Surrogate-model predictions

Q: What does ML-HSE06 give for the Te-on-O substitution next to one Cu atom in place of a host Hf atom in HfZrO4 (Pc) (an ordered alloy)?
A: The binding energy of the complex formed via Cu_Hf(-2) + Te_O(+1) → Cu_Hf–Te_O(-1) is 2.51 eV.

Q: What does ML-estimated HSE06 give for B on Hf's site next to Ta on Hf's site in polar orthorhombic HfO2 (remark: shallow levels aren't counted)?
A: The thermodynamic charge transition level (+1/0) from the valence band is 1 eV.

Task: estimate the ML-predicted HSE06 result for Co at an interstitial site with Bi substituting for C as its nearest neighbour in 4H-SiC.
Answer: binding energy associated with Bi_C(-1) + Co_i(+1) → Bi_C–Co_i(0) 1.06 eV

Task: estimate the ML-HSE06 result for the C_O-Sn_Zn pair in B4 ZnO.
Answer: pair binding energy at total charge +2 0.67 eV

Task: estimate the ML-predicted r2SCAN result for Ge migration by the interstitial mechanism in In2O3 (Ia-3) (bixbyite, charge +2).
Answer: activation energy for migration 1.29 eV

Task: estimate the ML-predicted HSE06 result for C on O's site next to C on Sn's site in rutile SnO2.
Answer: binding energy (attraction positive) for C_O(+6) + C_Sn(0) → C_O–C_Sn(+6) 3.27 eV

Task: estimate the estimated HSE06 result for a complex of scandium at a molybdenum site and a fluorine atom at an interstitial site in bulk 2H-MoS2.
Answer: binding energy (positive if they attract) (Sc_Mo(-1) + F_i(-1) → Sc_Mo–F_i(-2)) 0.05 eV

Q: What does ML-HSE06 give for the Sb interstitial, q = +1 in GeO2 (P3121) (α-quartz)?
A: The hopping barrier for long-range diffusion is 0.89 eV.

Q: What does ML-HSE06 give for Ge on the Si site next to interstitial Cr in α-quartz SiO2 (P3221)?
A: The pair binding energy for a Fermi level at the conduction band's bottom is 1.02 eV.

Q: What does ML-estimated HSE06 give for a nearest-neighbor pair of a Zr_Al substitution and W replacing an Al atom in α-Al2O3 (remark: shallow levels aren't counted)?
A: The transition level above valence band (+4/+3) is 1.95 eV.

Task: estimate the ML-HSE06 result for one Be atom in place of a host Zr atom immediately neighbouring Mg at a site normally held by Zr in monoclinic ZrO2 (P21/c).
Answer: fixed-charge binding energy (q = +1) 1.23 eV

Q: What does ML-estimated HSE06 give for the 1NN complex of the H interstitial with Ca occupying one In site in zinc-blende InP?
A: The binding energy evaluated at the valence band's top is 0.75 eV.